Surrogate-model predictions

Task: estimate the ML-predicted r²SCAN+rVV10 result for Zr5Te4(110) [I4/m] on a BiOBr(001) [P4/nmm] substrate (remark: this method failed a lab check: work of separation).
Answer: ideal work of separation 0.58 J/m²